At the ML-r²SCAN+rVV10 with HSE06 band edges level, the RuAl (110)/1L-ZrSe2 junction (remark: this method failed a lab check) shows a barrier height ΦBn of 0.36 eV. At the ML-r²SCAN+rVV10 with HSE06 band edges level, the Sb (01-12)/1L-WS2 junction (remark: this method failed a lab check) shows a barrier height ΦBn of 0.52 eV. According to ML-r²SCAN+rVV10 with HSE06 band edges, the Sb (01-12)/1L-HfS2 junction (remark: this method failed a lab check) has a barrier height ΦBn of 0.25 eV. According to ML-r²SCAN+rVV10 with HSE06 band edges, the Fe (100)/1L-arsenene junction (remark: this method failed a lab check) has a barrier height ΦBn of 0.86 eV. According to ML-r²SCAN+rVV10 with HSE06 band edges, the HfSiS/1L-h-BN junction (remark: this method failed a lab check) has a barrier height ΦBn of 3.63 eV. At the ML-r²SCAN+rVV10 with HSE06 band edges level, monolayer GaTe on Hf(0001) (remark: this method failed a lab check) shows a barrier height ΦBn of 0.73 eV. At the ML-r²SCAN+rVV10 with HSE06 band edges level, the Zr (0001)/1L-InSe junction (remark: this method failed a lab check) shows a barrier height ΦBn of 0.98 eV. At the ML-r²SCAN+rVV10 with HSE06 band edges level, monolayer HfS2 on Sn(101) (remark: this method failed a lab check) shows a barrier height ΦBn of 0.28 eV. According to ML-r²SCAN+rVV10 with HSE06 band edges, the PdTe2/1L-MoSSe (S side down) junction (remark: this method failed a lab check) has a barrier height ΦBn of 0.49 eV. At the ML-r²SCAN+rVV10 with HSE06 band edges level, the ZrSiS/1L-Bi2Te3 junction (remark: this method failed a lab check) shows a barrier height ΦBn of -0.26 eV. At the ML-r²SCAN+rVV10 with HSE06 band edges level, monolayer MoSe2 on IrTe2 (remark: this method failed a lab check) shows a barrier height ΦBn of 0.98 eV. At the ML-r²SCAN+rVV10 with HSE06 band edges level, the Co (10-10)/1L-MoS2 junction (remark: this method failed a lab check) shows a barrier height ΦBn of 0.68 eV.